Machine-learning estimates, not calculations

CsCl-type ThTe (110)/cubic PdCu<sub>3</sub> (110) / surrogate r²SCAN+rVV10 / separation work: 3.04 J/m^2
Pnma IrGe(011) on Fd-3m Bi2Sn2O7(110) / surrogate r²SCAN+rVV10 (remark: this method failed a lab check: work of separation) / separation work: 1.26 J/m^2
hexagonal Al<sub>5</sub>C<sub>3</sub>N (0001)/chalcopyrite AgAlTe<sub>2</sub> (103) / surrogate r²SCAN+rVV10 / separation work: 0.47 J/m^2
Ca (001) on an OsO<sub>2</sub> (110) (rutile structure) substrate / surrogate r²SCAN+rVV10 (remark: this method has passed no lab check, and failed one on pairs that react) / ideal work of separation (W<sub>sep</sub>): 3.31 J/m^2
CuZn(110) on Sc2O3(110) (bixbyite structure) / surrogate r²SCAN+rVV10 (remark: this method failed a lab check: a work of adhesion's change between two substrates) / ideal work of separation (W<sub>sep</sub>): 0.94 J/m^2
α-Th (100)/orthorhombic CaMnO<sub>3</sub> (010) / surrogate r²SCAN+rVV10 (remark: this method failed a lab check: work of separation) / separation work: 4.29 J/m^2
tetragonal Rb<sub>2</sub>HgO<sub>2</sub> (001)/rhombohedral NaBiO<sub>3</sub> (0001) / surrogate r²SCAN+rVV10 / separation work: 0.56 J/m^2
Pnnm OsSb2(110) on P63/mmc InGaO3(0001) / surrogate r²SCAN+rVV10 / separation work: 1.01 J/m^2